Machine-learning estimates, not calculations

Compound  System  Method  Remark  Result
diamond (C)  S on C's site next to Y on C's site  ML-predicted HSE06  -  pair binding energy for a Fermi level at mid-gap 3.69 eV
zinc-blende InP  N on P's site next to interstitial Li  surrogate HSE06  -  binding energy for all-neutral constituents 0 eV
Hf0.5Zr0.5O2 in hafnia's polar orthorhombic form, with Hf and Zr in alternate (001) planes  As on O's site next to interstitial O  surrogate HSE06  shallow levels aren't counted  CBM-referenced depth of ε(+5/+3) 4.04 eV
zinc-blende GaAs  C_As-H_i pair  estimated HSE06  -  binding energy (positive if they attract) (between neutral defects) 2.71 eV